1. crystalline YZrN2 on amorphous ZrO2: ML-DFT-r2SCAN (remark: a learned potential made the glass) unrelaxed work of separation 2.64 J/m²